Surrogate-model predictions

At the ML-estimated DFT-HSE06 level, the Mn-Y pair (Mn_i–Y_Hf) in ferroelectric orthorhombic HfO2 (remark: shallow levels aren't counted) shows a (3−/2−) thermodynamic transition level above the valence band edge of 5.71 eV. According to ML-predicted DFT-HSE06, Ta on Al's site next to interstitial O in alpha-Al2O3 [R-3c] (remark: shallow levels aren't counted) has a (−/0) thermodynamic transition level above the valence band edge of 5.89 eV. According to estimated DFT-HSE06, the Cu-Cd pair (Cu_i–Cd_Si) in α-quartz O2Si [P3221, #154] (remark: shallow levels aren't counted) has a (−/0) thermodynamic transition level above the valence band edge of 2.55 eV. According to ML-estimated DFT-HSE06, the Mn-C pair (Mn_i–C_i) in diamond cubic Si (remark: shallow levels aren't counted) has a (0/+) thermodynamic transition level above the valence band edge of 0.84 eV. According to ML-estimated DFT-HSE06, Mg on Zr's site next to interstitial Ni in monoclinic ZrO2 [P21/c] (remark: shallow levels aren't counted) has a (2−/−) thermodynamic transition level above the valence band edge of 3.72 eV. At the ML-estimated DFT-HSE06 level, the Ta-S pair (Ta_Hf–S_O) in ordered Hf0.5Zr0.5O2 [Pc, #7] (ordered alloy structure) (remark: shallow levels aren't counted) shows a (0/+) thermodynamic transition level above the valence band edge of 4.53 eV. According to ML-DFT-HSE06, the H-Se pair (H_i–Se_Si) in 4H-CSi [P63mc, #186] (remark: shallow levels aren't counted) has a (−/0) thermodynamic transition level above the valence band edge of 2.61 eV. At the ML-predicted DFT-HSE06 level, interstitial C next to interstitial Ga in β-Ga2O3 [C2/m] (remark: shallow levels aren't counted) shows a (3+/4+) thermodynamic transition level above the valence band edge of 1.75 eV.